Learned estimates of DFT results for possibly hypothetical materials.

1. amorphous Nb0.9B0.1O2.4 on GaN: ML-r2SCAN with hybrid band edges (remark: a learned potential made the glass; this method failed a lab check) conduction band offset (CBO, Nb$_{0.9}$B$_{0.1}$O$_{2.4}$ relative to GaN) 0.8 eV
2. InAs/Zn0.625Cd0.375S0.0625Se0.625Te0.3125 on GaSb(001): ML-HSE06 + spin-orbit coupling (remark: this method failed a lab check) conduction band offset E$_{c}$(Zn$_{0.625}$Cd$_{0.375}$S$_{0.0625}$Se$_{0.625}$Te$_{0.3125}$) − E$_{c}$(InAs) 0.7 eV
3. Nb2Pd2BiAs (Cm): ML-DFT-r2SCAN E$_{f}$ -0.3 eV atom⁻¹
4. WMn$_{2}$C$_{4}$ (Immm), neutral V$_{\mathrm{W}}$, in the tungsten-rich limit: ML-DFT-r2SCAN E$_{f}$ 3.4 eV
5. ZnBe$_{3}$Te$_{4}$ (P$\bar{4}$3m), Li$_{\mathrm{Zn}}$: ML-DFT-HSE06 (remark: further charges may be stable) (0/1-) level relative to the valence band maximum 0.1 eV
6. NaBa$_{2}$WO$_{4}$N (P4mm): ML-DFT-r2SCAN (remark: without LO-TO splitting) top zone-centre optical mode 926 1/cm
7. ordered Mg$_{0.5}$Zn$_{0.5}$Se (R3m), (11$\bar{2}$0) surface plane, from the bulk band edges: ML-r2SCAN+rVV10 IP 6.1 eV
8. WBr3Cl (P-1), (001) surface: ML-RPBE E$_{ad}$ of O using RPBE 2.0 eV
9. BiOCl(001) grown on InP(111)A, fit 2: ML-r2SCAN+rVV10 with HSE06 band edges valence band offset E$_{v}$(BiOCl) − E$_{v}$(InP) -3.3 eV
10. Si(001) with a ScGe overlayer, with In segregation: ML-DFT-r2SCAN interface energy E$_{int}$ 0.7 J/m²
11. film of K$_{2}$S$_{3}$(110) on MnSb(10$\bar{1}$0), fit 2: ML-r2SCAN+rVV10 (remark: this method failed a lab check) work per unit area to separate the interface into two free surfaces 0.5 J/m²
12. film of In(110) on YH$_{2}$(111): ML-r2SCAN+rVV10 (remark: this method failed a lab check) work per unit area to separate the interface into two free surfaces 1.2 J/m²